Calculated results with some random noise added

| Formula | Space group | System | Functional | Remark | Result |
|---|---|---|---|---|---|
| CdTe (cadmium(II) telluride) | - | P diffusing interstitially, charge state +1 | approximate DFT-r2SCAN | At the highest saddle the closed shell isn't the lowest electronic state | migration barrier for 3D diffusion 0.5 eV |
| GaN (gallium mononitride) | - | Mn diffusing interstitially, charge state +2, unpaired electrons: 5 | approximate DFT-HSE06 | - | migration barrier in the (0 0 1) plane 1.13 eV |
| rhombohedral lanthanum aluminium oxide | R3̄c, no. 167 | Cl–vacancy pair moving on the O sublattice, charge state +1 | approximate DFT-HSE06 | The final single points moved r2SCAN's barrier by +0.20 eV, so it depends on the k-points, or on which electronic state a run finds | energy barrier for migration in at least the [1 1 0] direction 3.57 eV |
| ZnO (zinc monoxide) | - | Fe diffusing interstitially, charge state +3, unpaired electrons: 5 | approximate DFT-HSE06 | In r2SCAN a form with the displaced host atom further from the guest, or the host further rearranged, lies up to 0.3 eV below the lowest compact form | migration barrier in the (0 0 1) plane 1.31 eV |
| zircon-type hafnium(IV) silicate | I4₁/amd, no. 141 | W diffusing interstitially, charge state +2, unpaired electrons: 2 | approximate DFT-HSE06 | - | Em along [0 0 1] 1.01 eV |
| corundum aluminum(III) oxide | R3̄c, no. 167 | C–vacancy pair moving on the O sublattice, charge state 0 | approximate DFT-r2SCAN | - | migration barrier for 3D diffusion 2.63 eV |
| ZnSe | F-43m | As migration by the interstitial mechanism, zinc-blende, charge +1 | approximate DFT-HSE06 | - | migration barrier for 3D diffusion 0.9 eV |
| C54 titanium disilicide | Fddd, no. 70 | Ni–vacancy pair moving on the Ti sublattice | approximate DFT-r2SCAN | - | Em along [1 1 0] 3.68 eV |